Approximate values: calculated results with some random noise added.

The approximate HSE result for the (0/+) thermodynamic transition level above the valence band edge of the N-F pair (N(O)–F(i)) in α-quartz SiO2 (remark: N_O–F_i can rearrange into a lower defect) is 1.4 eV.
Evaluating the (0/+) thermodynamic transition level above the valence band edge for the Ta-vacancy pair (Ta(Hf)–V(O)) in monoclinic HfZrO4 (Pc, no. 7, ordered alloy) with approximate HSE gives about 3.95 eV.
The table lists the approximate r²SCAN (+/3+) thermodynamic transition level above the valence band edge for the Bi-Te pair (Bi(Si)–Te(Si)) in Si-I as -0.6 eV.
For a system consisting of the Si-F pair (Si(Hf)–F(i)) in monoclinic HfO2 (P21/c, no. 14) (remark: the host may rearrange around Si_Hf–F_i(0); Si_Hf–F_i can rearrange into a lower defect), the approximate PBE0 (-/0) thermodynamic transition level above the valence band edge is 1.74 eV.
For the (-/0) thermodynamic transition level above the valence band edge of La on Hf's site next to Ta on Hf's site in monoclinic HfO2 (P21/c), approximate r²SCAN yields about 4.21 eV.
The short answer is that the approximate r²SCAN (+/2+) thermodynamic transition level above the valence band edge for the P-Sb pair (P(Ge)–Sb(Si)) in zincblende SiGe (ordered alloy) (remark: P_Ge–Sb_Si(+2) can rearrange into a lower defect) is about 0.60 eV.
The predicted (0/6+) thermodynamic transition level above the valence band edge for the C-vacancy pair (C(O)–V(O)) in baddeleyite (ZrO2) (remark: C_O–v_O(+6) may not be converged), using approximate r²SCAN, is about 2.0 eV.
Turning to F on O's site next to a vacancy of Al in θ-Al2O3 (C2/m), the approximate r²SCAN (-/0) thermodynamic transition level above the valence band edge amounts to 0.54 eV.
We consider the O self-interstitial (O(i)) in monoclinic HfZrO4 (Pc, no. 7, ordered alloy) (remark: the host may rearrange around O_i(+2)), for which the approximate HSE (0/2+) thermodynamic transition level above the valence band edge is about 0.7 eV.
Checked the approximate HSE (0/+) thermodynamic transition level above the valence band edge for the N-O pair (N(P)–O(P)) in zincblende InP and got about 1.16 eV.
The approximate r²SCAN result for the (2+/3+) thermodynamic transition level above the valence band edge of the Mg-W pair (Mg(Zn)–W(In)) in monoclinic InGaZnO4 (P2/m, no. 10, ordered alloy) (remark: Mg_Zn–W_In(+3) may not be converged) is about 1.23 eV.
Evaluating the (-/0) thermodynamic transition level above the valence band edge for the Si-vacancy pair (Si(Hf)–V(O)) in monoclinic HfZrO4 (Pc, no. 7, ordered alloy) with approximate HSE gives 5.26 eV.
Within the approximate PBE0 approximation, the (0/2+) thermodynamic transition level above the valence band edge for the P-H pair (P(Si)–H(i)) in hafnon (HfSiO4) takes the value about 4.66 eV.
Evaluating the (2+/3+) thermodynamic transition level above the valence band edge for the N-Li pair (N(O)–Li(i)) in m-HfO2 with approximate PBE0 gives about 1.32 eV.
What does approximate HSE give for the (+/2+) thermodynamic transition level above the valence band edge of the O-vacancy pair (O(F)–V(F)) in cubic CaF2 (remark: the host may rearrange around O_F–v_F(+2))? about 1.56 eV.
For reference, the approximate HSE (2-/0) thermodynamic transition level above the valence band edge for the N-N pair (N(O)–N(O)) in sinoite (Si2N2O) is 2.5 eV.
For the Sn-N pair (Sn(Hf)–N(i)) in monoclinic HfO2 (P21/c, no. 14) (remark: Sn_Hf–N_i(+5) may not be converged), the approximate r²SCAN (3+/5+) thermodynamic transition level above the valence band edge is about -0.9 eV.
In this work, the (-/0) thermodynamic transition level above the valence band edge for the B-vacancy pair (B(Al)–V(Al)) in wurtzite AlN (P63mc, no. 186) (remark: B_Al–v_Al can rearrange into a lower defect) at the approximate r²SCAN level is 1.72 eV.
